# Machine-learning estimates (not simulated directly)

| formula | space group | theory | result |
|---|---|---|---|
| In2Ni7Sr3 | No. 166 | ML-r²SCAN | TD 285 K |
| Al2ReMo2Tc3 | No. 5 | ML-r²SCAN | cohesion energy 5.92 eV/atom |
| Cs2NaInP2 | Ibam | ML-r²SCAN with spin–orbit coupling | valence-band spin-splitting constant 0.0000 eV Å |
| Ba6Sr4NiGe2Ir2 | No. 115 | ML-r²SCAN | wavelength of the dip in R(λ) 485 nm |
| Ruddlesden–Popper Sn2Ba3O7 | - | ML-r²SCAN+U | F_vib(298 K) 14 meV/atom |
| B6H18Cl2N2O2Cd | No. 4 | ML-r²SCAN+rVV10 shifted to the HSE06 gap | maximum theoretical PV efficiency for a 0.5-micrometer-thick absorber (direct absorption only) 0.0 % |
| RhLa3Ca | No. 194 | ML-r²SCAN | max. plasma freq. 2.57 eV |
| NpPbSr2F8 | No. 47 | ML-r²SCAN | magnetization M 0.265 μ_B/atom |